Predictions of a model fitted to DFT for materials that may not exist (not first-principles results).

ML-r2SCAN run on YGe on 4H-SiC(000-1) finished: interface energy per unit area = 1.81 J/m^2